compound; theory; Schottky barrier Φ_n [eV]
Tl(0001)/Nb2O5(111) interface; ML-r²SCAN+rVV10 with HSE06 band edges; 0.5
Cr(110)/Bi2O3(−101) interface; ML-r²SCAN+rVV10 with HSE06 band edges; 1.1
Ir(001)/CaSnO3(001) interface; ML-r²SCAN+rVV10 with HSE06 band edges; 1.1
AgMg(110)/ZnO(10−10) interface; ML-r²SCAN+rVV10 with HSE06 band edges; -0.1